Surrogate-model predictions

- Y3Al5O12 (Ia-3d), Pd migration by the interstitial mechanism, garnet, charge +2: ML-estimated r2SCAN energy barrier for diffusion (excluding formation) 0.97 eV
- CdTe (F-43m), Zr on Cd moving with a neighbouring V_Cd with charge 0, zinc-blende: estimated HSE06 migration enthalpy 1.39 eV
- GaAs, C on the As site paired with a As vacancy with charge 0, zinc-blende: ML-predicted HSE06 activation energy for migration 2.58 eV
- zinc-blende AlAs, Pd in interstitial configuration with charge +2: estimated r2SCAN diffusion barrier 0.68 eV
- Ir (Fm-3m), Re_Ir + V_Ir complex, fcc: estimated r2SCAN migration barrier 2.6 eV
- BeO (P63mc), interstitial As, q = -1, wurtzite: surrogate r2SCAN migration barrier 1.25 eV
- YOF (R-3m), migration of interstitial Cr, rhombohedral, charge +3: ML-estimated HSE06 migration barrier 2.34 eV
- CaF2, Ta interstitial in the +5 charge state, fluorite-type: ML-estimated HSE06 long-range migration barrier 3.11 eV
- HfO2, -5 state of the Fe_Hf-V_Hf pair, monoclinic: estimated HSE06 migration barrier 2.48 eV
- TiO2 (I41/amd), Cr_int(+1), anatase: ML-predicted r2SCAN activation energy for migration 0.96 eV
- ZrSiO4 (I41/amd), tantalum migration by the interstitial mechanism, zircon-type, charge +2: surrogate r2SCAN migration barrier 0.53 eV
- ZnS (F-43m), Al migration by the vacancy mechanism, zinc-blende, on Zn's site, paired with a vacancy of Zn, charge -1: surrogate r2SCAN rate-limiting migration barrier 1.63 eV
- Ge, vacancy-assisted Fe on Ge sites (with V_Ge) in charge state +1, diamond-cubic: ML-predicted r2SCAN rate-limiting migration barrier 1 eV
- WC-type TaN, Fe on N moving with a neighbouring V_N: ML-r2SCAN kinetic barrier to long-range diffusion 5 eV
- bixbyite Y2O3, Nb_Y–V_Y complex with charge -1: ML-HSE06 rate-limiting migration barrier 3.35 eV
- Si, Bi on Si moving with a neighbouring V_Si with charge -2, diamond-cubic: surrogate HSE06 migration barrier 1.78 eV
- SnO (P4/nmm), 0 state of mobile interstitial Ge, tetragonal: ML-estimated HSE06 migration barrier 0.76 eV
- In2O3 (Ia-3), Ni interstitial, q = +1, bixbyite: surrogate HSE06 diffusion barrier 0.63 eV
- SiC, Cr_Si bound to a nearest-neighbour Si vacancy in charge state 0, 3C: estimated HSE06 rate-limiting migration barrier 5.84 eV
- InP (F-43m), In-site Sr with an adjacent In vacancy with charge -4, zinc-blende: ML-predicted r2SCAN migration barrier 1.99 eV
- TaC, Au_C–V_C pair, rock-salt: ML-predicted r2SCAN migration barrier 4.09 eV
- Rh (Fm-3m), vacancy-mediated Lu diffusion, fcc, on Rh's site, paired with a vacancy of Rh: ML-estimated r2SCAN diffusion barrier 2.06 eV
- ZnO (P63mc), In on interstitial sites [+1], wurtzite: surrogate r2SCAN hopping barrier for long-range diffusion 0.87 eV
- SnO2 (P42/mnm), Fe migration by the interstitial mechanism, rutile, charge +1: estimated r2SCAN kinetic barrier to long-range diffusion 0.28 eV
- WSe2, Si_i^+2, bulk 2H: estimated HSE06 migration barrier 1.33 eV
- Ta, B_Ta bound to a nearest-neighbour Ta vacancy, bcc: ML-predicted r2SCAN migration barrier 1.32 eV
- Al2O3 (C2/m), vacancy-assisted Ta on Al sites (with V_Al) in charge state -1, θ-phase: estimated HSE06 rate-limiting migration barrier 2.78 eV
- Sc2O3 (Ia-3), B migration by the interstitial mechanism, bixbyite, charge +1: surrogate r2SCAN migration barrier 1.71 eV
- Si3N4 (P63/m), interstitial Ga atoms in the +3 charge state, β-phase: ML-estimated HSE06 energy barrier for diffusion (excluding formation) 0.12 eV
- ZrO2 (P21/c), interstitial Ru atoms, q = +2, monoclinic: ML-r2SCAN diffusion barrier 3.59 eV
- MgO, Fe substituting Mg and migrating via a Mg vacancy, q = -1, rock-salt: ML-estimated HSE06 migration barrier 1.98 eV
- GeO2, Mn_i [+3], rutile: ML-predicted r2SCAN long-range migration barrier 0.94 eV